Estimates, from a fitted model

Columns: ML-estimated Debye temperature [K]; ML-estimated enthalpy of formation [eV/atom]
GaSiN (Ima2) | 606 -0.78
CIr2Si | 272 -0.26
TiBe2Si2O8 | 751 -3.13
Cu2Cr3(AsO)2 | 297 -0.87
TiTa13 | 255 -0.02
CaNb2P2 | 389 -1.04
Y2Ge3Au | 283 -0.77
CsAuBrCl3 | 107 -1.01